Surrogate-model predictions

surrogate r2SCAN+rVV10 predicts that a NbB(111) (Cmcm)/Ru(0001) (P6$_3$/mmc) stack has a work of separation of 5.4 J/m².
surrogate r2SCAN+rVV10 predicts that Rh(111) on Ti-ended Ti2GaC(0001) (211 MAX structure) (remark: this method has passed no lab check, and failed one on pairs that react) has a work of separation of 6.03 J/m².
surrogate r2SCAN+rVV10 predicts that an YPO$_4$(110) (I4$_1$/amd)/PbF$_4$(001) (I4/mmm) stack has a work of separation of 0.7 J/m².
surrogate r2SCAN+rVV10 gives a HfRu(100) (Pm$\bar{3}$m)/YB$_2$(10$\bar{1}$0) (P6/mmm) stack a work of separation of 6.48 J/m².
surrogate r2SCAN+rVV10 predicts that a Zr$_2$InN(0001) (P6$_3$/mmc)/TiTc(111) (Pm$\bar{3}$m) stack has a work of separation of 4.3 J/m².
surrogate r2SCAN+rVV10 predicts that R-3m AgInO2(01-12) on Fm-3m LiF(100) has a work of separation of 0.48 J/m².
surrogate r2SCAN+rVV10 predicts that a Pt(001) coating on Ni$_2$Si(100) (remark: this method has passed no lab check, and failed one on pairs that react) has a work of separation of 4.13 J/m².
surrogate r2SCAN+rVV10 predicts that a La(0001) (P6$_3$/mmc)/Ag(111) (Fm$\bar{3}$m) stack has a work of separation of 2.06 J/m².
surrogate r2SCAN+rVV10 gives a PtSn$_2$(110) (Fm$\bar{3}$m)/RbLaO$_2$(10$\bar{1}$4) (R$\bar{3}$m) stack (remark: this method failed a lab check: work of separation) a work of separation of 0.68 J/m².
surrogate r2SCAN+rVV10 gives a Ni$_2$Si(101) (Pnma)/GaSb(111)A (F$\bar{4}$3m) stack (remark: this method failed a lab check: work of separation) a work of separation of 1.88 J/m².
surrogate r2SCAN+rVV10 predicts that a NiGe(011) (Pnma)/Hf$_2$Te(100) (C2/m) stack has a work of separation of 1.9 J/m².
surrogate r2SCAN+rVV10 predicts that Ca(111) on YAlO3(001) (orthorhombic perovskite structure) (remark: this method failed a lab check: a work of adhesion's change between two substrates) has a work of separation of 1.15 J/m².